formula, space group, functional, phonon-limited resistivity at 300 K [μΩ cm]
tetragonal BaBiSn₂, "P4/mmm, No. 123", ML-DFT (PBEsol), 40.5
trigonal Ag₃₇Bi₂, "P-3, No. 147", ML-PBEsol + spin-orbit coupling, 9.2
La2Fe2Pd12C5, P1, ML-r2SCAN meta-GGA, 91
CaNiSn, Imm2, ML-r2SCAN meta-GGA, 37.0
cubic AlCu₅Ni₆, "Im-3m, No. 229", ML-DFT (PBEsol), 4.51
orthorhombic C₃Hf₂Ni₂, "Immm, No. 71", ML-r2SCAN meta-GGA, 27.4
Sc3TiSe2, Immm, ML-DFT (PBEsol), 65
hexagonal AuBi₃Zr₅, "P6₃/mcm, No. 193", ML-r2SCAN meta-GGA, 54
hexagonal BaRu₃Sc₃Si₂, "P-62m, No. 189", ML-DFT (PBEsol), 49
orthorhombic GaLa₂Sr, "Immm, No. 71", ML-r2SCAN meta-GGA, 96
orthorhombic HfIr₄Sc₃, "Ama2, No. 40", ML-r2SCAN meta-GGA, 7.4
monoclinic Sc₅Te₂, "C2/c, No. 15", ML-r2SCAN meta-GGA, 243
tetragonal Co₂InZr₂, "P4/mbm, No. 127", ML-DFT (PBEsol), 58
Ca2Sn5, Pmmn, ML-r2SCAN meta-GGA, 38.1
monoclinic S₃Se₂Ti₂V₄, "C2/m, No. 12", ML-r2SCAN meta-GGA, 148
rhombohedral Cu₂Ga₇Y₃, "R-3m, No. 166", ML-r2SCAN meta-GGA, 23.5
tetragonal Al₁₀AuIn₂Rh₂Zn₈, "P-42m, No. 111", ML-r2SCAN meta-GGA, 15.8
orthorhombic CuY₂, "Pnma, No. 62", ML-PBEsol + spin-orbit coupling, 111
GdAuAs2, Pnma, ML-r2SCAN meta-GGA, 58
cubic Cr₂DySn₁₄, "F-43m, No. 216", ML-r2SCAN meta-GGA, 164
orthorhombic Ag₃B₄MgSc₂Y₂, "Cmmm, No. 65", ML-r2SCAN meta-GGA, 31.3
rhombohedral Al₉Ca₂La, "R-3m, No. 166", ML-DFT (PBEsol), 28.5
trigonal GaIn₃MgNbPd₂, "P3, No. 143", ML-DFT (PBEsol), 31.2
tetragonal AsSb₄Sn₅, "I4/mmm, No. 139", ML-PBEsol + spin-orbit coupling, 12.4